Estimates, from a fitted model

Columns: ML-estimated band gap [electronvolts]; ML-estimated volume per atom [Å^3]; ML-estimated compression modulus [GPa]
Sr0.75Ca0.25Cr2O4 2.50 11.4 147
Cu5Sn2Te5.25O1.75 0.37 23 54
Sr2.71La0.29Sn0.96Bi2.04Se8 (space group Pnma) 0.78 29 42.2
Bi2Te2.79S0.21 0.21 33 36.1
Fe25GaO39 2.22 10.2 207
Cs3Y0.99Ce0.01P2O8 7.07 17.9 47.7
PtGd2O4 1.66 13.6 158
PtI2 1.66 32 21.7
Sn0.83Al0.17O2 (space group P4_2/mnm) 4.12 11.2 217
Cu0.5428Zn0.0472Ga0.575Ge0.42S2 2.49 20 59
CuPS 1.25 17.5 82
CuBrO2 2.07 16.6 30.8
Mn6P6CO22 5.24 12.0 99
KCr0.1Cu0.9PH2O5 3.05 11.6 39.9
In12Eu3Te12As2Se6 1.04 31 32.8
Cs2Pd0.9Pt0.1Br6 1.56 33 12.5
RbEr2GeS7 2.76 24 37.3
Ca3Ba2Br2O4 5.28 21 57
Ca5EuAl2SbO12 3.40 12.5 134
La4TiS2.8Se1.2O4 1.21 19.9 84
Al3GdTe6 1.44 31 30.6
Si0.47Ge0.53O2 6.67 12.9 45.7
chromium dinitride 1.01 7.9 332
RuMgEu2O6 1.22 11.8 163